- HfZrGe2O8 [P-1]: ML-r2SCAN+rVV10 shifted to the HSE06 gap index of refraction for c-polarized light (589 nm) 2.0
- GaSi6BiP8Se8S3 [P-1]: ML-r2SCAN+rVV10 shifted to the HSE06 gap index of refraction for c-polarized light (589 nm) 2.9
- NiGaF5 [P212121]: ML-r2SCAN shifted to the HSE06 gap index of refraction for c-polarized light (589 nm) 1.5
- potassium rubidium strontium bromide K$_{7}$RbSr$_{16}$Br$_{40}$ [P3m1, no. 156]: ML-r2SCAN shifted to the HSE06 gap+SOC index of refraction for c-polarized light (589 nm) 1.7
- cesium chromium manganese selenide CsCrMnSe$_{3}$ [Cmcm, no. 63]: ML-r2SCAN+rVV10 shifted to the HSE06 gap index of refraction for c-polarized light (589 nm) 2.8
- Sr2Pt3O8 [C2/m]: ML-r2SCAN shifted to the HSE06 gap index of refraction for c-polarized light (589 nm) 2.4
- lithium manganese oxide Li$_{2}$MnO$_{5}$ [Pmn2$_{1}$, no. 31]: ML-r2SCAN shifted to the HSE06 gap index of refraction for c-polarized light (589 nm) 2.2
- Cs2ZnSnS4 [Fddd]: ML-r2SCAN+rVV10 shifted to the HSE06 gap index of refraction for c-polarized light (589 nm) 2.1